CuHgSCl [Pna2₁, orthorhombic]
functional: ML-r²SCAN+rVV10
hole effective mass: 2.25 m_0